Rough figures, taken from calculations and perturbed at random.

The predicted unrelaxed work of separation W_sep for monolayer MoSSe (S side down) on Pt(100), using approximate r2SCAN+rVV10, is about 1.77 J m⁻².
If you need the unrelaxed work of separation for crystalline Zr₃NbC₄ deposited on amorphous Al₂O₃, interfacial oxygen 2 nm⁻² (remark: a learned potential made the glass), approximate r²SCAN gives 3.2 J m⁻².
This section concerns crystalline Ta₃WN₄ deposited on amorphous Al₂O₃ (remark: a learned potential made the glass), whose unrelaxed work of separation in approximate r²SCAN is 1.03 J m⁻².
If you need the unrelaxed work of separation for crystalline HfZrN₂ deposited on amorphous Al₂O₃, interfacial oxygen 2 nm⁻² (remark: a learned potential made the glass), approximate r²SCAN gives 3.8 J m⁻².
If you need the unrelaxed work of separation W_sep for monolayer α-In2Se3 (octahedral In down) on Rh(111), approximate r2SCAN+rVV10 gives 1.74 J m⁻².
With approximate r2SCAN+rVV10, the unrelaxed work of separation W_sep for a PdTe₂ contact to α-In₂Se₃ monolayer (octahedral In down) is about 0.22 J m⁻².
[approximate r2SCAN+rVV10] The unrelaxed work of separation W_sep for a Ca₂N contact to SnSe monolayer (remark: the sheet didn't stay whole) is about 2.4 J m⁻².
The approximate r²SCAN unrelaxed work of separation for crystalline Ti3TaN4 on amorphous HfO2 with 2 O/nm² between them (remark: a learned potential made the glass) is 3.6 J m⁻².
Estimated unrelaxed work of separation W_sep for a ZrC (100) contact to GeSe monolayer (remark: the sheet didn't stay whole) (approximate r2SCAN+rVV10): 1.07 J m⁻².
The unrelaxed work of separation W_sep that approximate r2SCAN+rVV10 assigns to an Os (0001) contact to HfS₂ monolayer is 1.11 J m⁻².
The table lists the approximate r2SCAN+rVV10 unrelaxed work of separation W_sep for a NbN (100) contact to WSSe monolayer (Se side down) as about 0.94 J m⁻².
The approximate r2SCAN+rVV10 unrelaxed work of separation W_sep for a NiSi₂ (111) contact to ZrS₃ monolayer is 0.33 J m⁻².
The table lists the approximate r²SCAN unrelaxed work of separation for crystalline ZrN deposited on amorphous HfSiO₄ (remark: a learned potential made the glass) as about 1.47 J m⁻².
System: Al₃Hf deposited on amorphous SiO₂ (remark: a learned potential made the glass); functional: approximate r²SCAN; unrelaxed work of separation: about 1.28 J m⁻².
Note that the approximate r²SCAN unrelaxed work of separation for crystalline W₃ScN₄ deposited on amorphous HfO₂, interfacial oxygen 2 nm⁻² (remark: a learned potential made the glass) is about 3.1 J m⁻².
